Task: estimate the ML-HSE06 result for non-crystalline Ge₁₆Sb₅₈S₂₆ (remark: a learned potential made the glass).
Answer: estimated bandgap without tail states 1.4 eV

Task: estimate the ML-r2SCAN result for Na₄Nb₁₄In₃Pt₃ (Pmma, No. 51).
Answer: bulk modulus K 68 GPa

Task: estimate the ML-r2SCAN result for SrHfAlFe₆ (C2/m, No. 12).
Answer: plasma energy 2.8 eV

Task: estimate the ML-r2SCAN result for Ni₆Pt₂Sb (P-1, No. 2).
Answer: plasma energy 3.8 eV

Task: estimate the ML-r²SCAN with HSE06 band edges result for a vacant O site in SrB₂TeO₆ (R-3, No. 148) (optimal growth conditions for forming the defect) (remark: further charges may be stable).
Answer: defect formation energy E^f for a mid-gap Fermi level 2.8 eV

Q: What does ML-HSE06 give for Li₂VPdO₅ (Immm, No. 71)?
A: The estimated VBM–CBM gap is 1.4 eV.

Task: estimate the ML-r²SCAN+rVV10 result for Np₃Bi₄ (I-43d, No. 220).
Answer: shear modulus 30 GPa

Q: What does ML-r²SCAN+rVV10 give for TlSnCl₃ (thallium tin trichloride) (Pna2₁, No. 33)?
A: The bulk modulus K is 15 GPa.

Task: estimate the ML-r2SCAN result for MnCoLiGa (F-43m, No. 216).
Answer: formation energy per atom -0.2 eV atom⁻¹

Task: estimate the ML-DD-r²SCANH with spin-orbit coupling result for BaHfAs₂ (P4/nmm, No. 129).
Answer: estimated VBM–CBM gap 0.7 eV

Task: estimate the ML-r2SCAN result for CaLaH₄Zn₂ (Cmmm, No. 65).
Answer: formation energy per atom -0.5 eV atom⁻¹

Q: What does ML-r²SCAN+rVV10 give for CoTh₃Te₂ (C2/m, No. 12)?
A: The formation energy per atom is -0.9 eV atom⁻¹.

Task: estimate the ML-r2SCAN result for non-crystalline Al₀.₇₃Si₀.₂₇O₀.₉₀₄N₀.₄₈₇ (remark: a learned potential made the glass).
Answer: per-atom formation energy -2.3 eV atom⁻¹

Task: estimate the ML-r²SCAN+rVV10 result for Si₁₃H₉AlPCl₆N (P-1, No. 2).
Answer: electron band mass 1.7 m₀

Task: estimate the ML-r2SCAN result for Ca₁₀(AsO₄)₆S (P-3, No. 147).
Answer: hole effective mass 22 m₀

Q: What does ML-HSE06 give for a Ta substitutional on W in ordered W₀.₅Mo₀.₅S₂ (Amm2, No. 38) (remark: further charges may be stable)?
A: The acceptor ionization energy (0/-) is 0.1 eV.